# Approximate values from a learned model for materials that may not exist (not simulated directly)

ML-r2SCAN + SOC run on K3Ca2H7 in I4/mmm finished: valence-band spin-splitting constant = 0.0000 eV Å
ML-r2SCAN + SOC run on Sr₃MgTl₂Te₅ in Pnma finished: valence-band spin-splitting constant = 0.0000 eV Å
ML-r2SCAN + SOC run on Cd₄PTe₂I in Pmn2₁ finished: valence-band spin-splitting constant = 0.1283 eV Å
ML-r2SCAN + SOC run on Rb₂LiTlBr₆ in Fm3̄m finished: valence-band spin-splitting constant = 0.0000 eV Å
ML-r2SCAN + SOC run on Fr₃K₂CeF₉ in P3̄m1 finished: valence-band spin-splitting constant = 0.0000 eV Å
ML-r2SCAN + SOC run on Rb₂PtBr₃Cl in Amm2 finished: valence-band spin-splitting constant = 0.0683 eV Å
ML-r2SCAN + SOC run on RbMg₄AsP₂ in R3̄m finished: valence-band spin-splitting constant = 0.0000 eV Å
ML-r2SCAN + SOC run on Sr2Ca12As7PO34 in Pnma finished: valence-band spin-splitting constant = 0.0000 eV Å